| Compound | Symmetry | Theory | Result |
|---|---|---|---|
| tetragonal AlTaO4 | I41/amd, tetragonal | ML-r²SCAN, quasi-harmonic to first order | mean linear thermal expansion at 300 K by r2SCAN 3.1 10⁻⁶/K |
| trigonal Cd2Ca5KF15 | P321, trigonal | ML-r²SCAN, quasi-harmonic to first order | mean linear thermal expansion at 300 K by r2SCAN 17.6 10⁻⁶/K |
| V3SiC | Cmcm | ML-r2SCAN | mean linear thermal expansion at 300 K 6.8 ppm/K |
| CaBi2O6 | P-31m | ML-r2SCAN | mean linear thermal expansion at 300 K 7.7 ppm/K |
| FeRuPtGa | Imm2 | ML-r2SCAN | mean linear thermal expansion at 300 K 9.4 ppm/K |
| cubic CuAg3 | Pm-3m, cubic | ML-r2SCAN | mean linear thermal expansion at 300 K 20.0 ppm/K |
| tetragonal Al6WHf | P4/mmm, tetragonal | ML-r2SCAN | mean linear thermal expansion at 300 K 8.6 ppm/K |
| tetragonal GeSn3S8 | P-4, tetragonal | ML-r²SCAN+rVV10, quasi-harmonic to first order | mean linear thermal expansion at 300 K by r2SCAN 10.4 10⁻⁶/K |
| Cu2AgGa | Pmmn | ML-r²SCAN, quasi-harmonic to first order | mean linear thermal expansion at 300 K by r2SCAN 19.8 10⁻⁶/K |
| Be2Sn2AsP3 | C2 | ML-r2SCAN | mean linear thermal expansion at 300 K 5.7 ppm/K |
| Ta3Hg2C2 | P-3m1 | ML-r²SCAN, quasi-harmonic to first order | mean linear thermal expansion at 300 K by r2SCAN 8.7 10⁻⁶/K |
| rhombohedral Cr3Mg3O8 | R-3m, rhombohedral | ML-r²SCAN, quasi-harmonic to first order | mean linear thermal expansion at 300 K by r2SCAN 6.0 10⁻⁶/K |